| compound | symmetry | functional | predicted energy band gap [eV] |
|---|---|---|---|
| Th(CO3)2 | C2/c | ML-HSE06 | 6.7 |
| cubic BiF₃ | I4̄3d | ML-evGW0 | 8.0 |
| trigonal BeSeO₄ | P3₁21 | ML-HSE06 | 6.3 |
| CsRb2HgH5 | I4/mcm | ML-HSE06 | 3.6 |
| tetragonal Fe₆In₂C | P4/mmm | ML-HSE06 | 0.0 |
| Tl2NpW3O12 | R-3m | ML-HSE06 | 2.1 |
| tetragonal ZnBe(CN₂)₂ | I4̄2d | ML-HSE06 | 5.0 |
| hexagonal Ba₃CrS₅ | P6₃/mcm | ML-HSE06 | 0.0 |
| HfRh | Pm-3m | ML-HSE06 | 0.0 |
| triclinic LiFeSiTlO₆ | P1̄ | ML-HSE06 | 1.9 |
| CuPSe3 | P42/mnm | ML-HSE06 | 1.5 |
| triclinic In₂Cu₂O₅ | P1̄ | ML-HSE06 | 2.6 |
| monoclinic Pb₃Ga₄Al₆HfO₂₀ | C2/m | ML-HSE06 | 4.5 |
| monoclinic Fe₂InBr₈ | Cm | ML-HSE06 | 1.5 |
| orthorhombic K₃LiMgGaAs₃ | Aem2 | ML-HSE06+D3 | 1.6 |
| monoclinic Sr₂HfO(AsO₄)₂ | P2₁/c | ML-HSE06 | 5.8 |
| Sn2GeRuS4 | Cc | ML-HSE06 | 1.7 |
| monoclinic Hf₂Rh₂BiAs | Pm | ML-HSE06 | 0.8 |
| PbZrO4 | I41/a | ML-G0W0 from HSE06 with spin-orbit coupling | 3.2 |
| orthorhombic Ir₂S₃ | Pbcn | ML-HSE06 | 1.7 |
| tetragonal SnHf₂O₆ | I4₁md | ML-HSE06 | 4.4 |
| KNaCa2Nb4O12F2 | C2/c | ML-DD-r2SCANH with spin-orbit coupling | 5.8 |
| trigonal MgHgS₂ | P3m1 | ML-HSE06 | 1.8 |
| tetragonal LaMnCr₂Cu₂Sb₂ | I4/mmm | ML-HSE06 | 0.0 |